Machine-learning estimates, not calculations

1. monoclinic hafnium dioxide, substitutional Cu on the Hf site complexed with substitutional Cd on the Hf site: estimated HSE06 E_bind (Cd_{Hf} (q = 0) + Cu_{Hf} (q = +1) ⇌ (Cd_{Hf}–Cu_{Hf}) (q = +1), energy cost of separating the pair) 0.89 eV